Neither calculated nor measured, every value below is a machine-learned model's estimate of what the named method would find. Some random noise has been added.

For an overlayer of Ba(110) on Ta2C(01-11) (anti-CdI2 structure) with B at a coverage of 1/2 ML at the buried interface (remark: this method has passed no lab check, and failed one on pairs that react), we find the ML-estimated r2SCAN+rVV10 work of separation to be 2.35 J/m2.
Going by ML-estimated r2SCAN, the work of separation after relaxation for Ni(001) bonded to YF3(111) (β-YF3 structure) with O at a coverage of 2/3 ML in between (remark: not checked against measurements) should be about 0.6 J/m².
[ML-estimated r2SCAN+rVV10] The work of separation for TiN(001) on TiSi-ended Mn5Si3-type Ti5Si3(0001) with 2/3 ML of Cl between them (remark: this method has passed no lab check, and failed one on pairs that react) is about 1.7 J/m2.
Applied to the Pd(111)-on-tugarinovite-type MoO2(100) interface carrying an amount of S equivalent to 0.62 ML (remark: not checked against measurements), ML-estimated r2SCAN gives the relaxed work of separation (cost per unit area of detaching the film, with the impurity on the more favourable face) as about 0.60 J/m2.
If you need the work of separation (relaxed, with the impurity staying on whichever surface gives the lower energy) for Nb(110) on CuAl2-type Ta2B(101) with 6.9e14 atoms/cm² of N where the two meet (remark: not checked against measurements), ML-estimated r2SCAN gives 3.81 J/m2.
The ML-estimated r2SCAN value of the impurity-modified work of separation for AgMg(110) on Mg-ended aluminium diboride-type MgB2(0001) with Cl at a coverage of 0.92 ML between them (remark: not checked against measurements) is 0.3 J/m².
ML-estimated r2SCAN | the Ni(001)/ZrO2(-111) (baddeleyite structure) interface after the addition of an amount of Cr equivalent to 1/2 ML (remark: not checked against measurements) | relaxed work of separation (cost per unit area of detaching the film, with the impurity on the more favourable face) | 2.0 J/m²
Entry for Ag(111) bonded to delafossite-type PdCoO2(01-12) with Cl at an areal density of 2.3 nm^-2 in between (remark: not checked against measurements): ML-estimated r2SCAN work of separation = 0.6 J/m2.
Evaluating the work of adhesion (energy per area to part the interface into relaxed surfaces, leaving the impurity where the energy is lower) for Ta(110) in contact with β-YF3-type YF3(111) across an interface containing 11.8 atoms/nm² of O (remark: this method failed a lab check: a work of adhesion's change between two substrates) with ML-estimated r2SCAN+rVV10 gives 0.93 J/m².
Within ML-estimated r2SCAN+rVV10, the interfacial work of separation for a layer of Mo(110) on a substrate of baddeleyite-type HfO2(111) with 1/4 ML of Cr sandwiched between them (remark: this method failed a lab check: a work of adhesion's change between two substrates) comes to about 1.5 J/m2.
In this work, the relaxed separation work (lower of the values for leaving the impurity on the film or on the substrate) for zircon-type ZrSiO4(100) coated with Pt(001), with 12.0 atoms/nm² of Al at the boundary (remark: this method failed a lab check: a work of adhesion's change between two substrates) at the ML-estimated r2SCAN+rVV10 level is about 1.79 J/m².
Within the ML-estimated r2SCAN+rVV10 approximation, the relaxed film-substrate work of separation for the Os(0001)/Nb2O5(111) (B-type pentoxide structure) interface with 2.0 atoms/nm² of S (remark: this method failed a lab check: a work of adhesion's change between two substrates) takes the value 0.6 J/m².
Modelling the In(101)/HfO2(-111) (baddeleyite structure) interface with a sheet density of 1.1e15 Zr atoms per cm² (remark: this method failed a lab check: a work of adhesion's change between two substrates) with ML-estimated r2SCAN+rVV10, one finds that the work of separation is 2.27 J/m².
